Formula	Symmetry	Case	Method	Result
Li4Ag5CuCd4Al8Ga2S24	P-4	neutral Ag vacancy, Ag-rich	ML-r2SCAN	ΔEf 0.80 eV
CaCuSn	P-6m2, no. 187	-	ML-r2SCAN	plasma energy 4.72 eV